Properties predicted by machine learning for possibly hypothetical materials (not first-principles results)

1. BaSrHgSe3 (Cmcm): ML-r2SCAN+rVV10 compression modulus 38.2 GPa
2. trigonal Y₂CuIn₃ (P3m1): ML-r2SCAN compression modulus 70 GPa
3. orthorhombic Mg₃Ti₃Zn₆Pd₄Rh₈ (Pmm2): ML-r2SCAN compression modulus 170 GPa
4. Sc3TeSe3 (I4132): ML-r2SCAN compression modulus 55 GPa
5. orthorhombic ScV₅Si₂Ru₆W₂ (Cmmm): ML-r2SCAN compression modulus 255 GPa
6. tetragonal ordered Hf₀.₅Zr₁.₅Sb (P4̄m2): ML-r2SCAN compression modulus 117 GPa
7. PuIrGe2 (Immm): ML-r2SCAN compression modulus 126 GPa
8. tetragonal Zr₁₀CoSb₅ (I422): ML-r2SCAN+rVV10 compression modulus 123 GPa
9. monoclinic Ta(CrO₃)(TeO₃) (P2₁): ML-r2SCAN+rVV10 compression modulus 96 GPa
10. rhombohedral KTiTe₂ (R3̄m): ML-r2SCAN compression modulus 34.9 GPa
11. Sr4AlTi2NbO12 (I4/mmm): ML-r2SCAN+rVV10 compression modulus 189 GPa
12. orthorhombic Y₃Cu₁₅Pd₃Au₁₇ (Pmn2₁): ML-r2SCAN compression modulus 142 GPa
13. B7AsP6 (R3): ML-r2SCAN compression modulus 169 GPa
14. tetragonal LaRuGa (P4/nmm): ML-r2SCAN compression modulus 60 GPa
15. monoclinic NiRu₂Ir₆ (C2/m): ML-r2SCAN compression modulus 343 GPa
16. cubic SnRuIrGa (F4̄3m): ML-r2SCAN compression modulus 216 GPa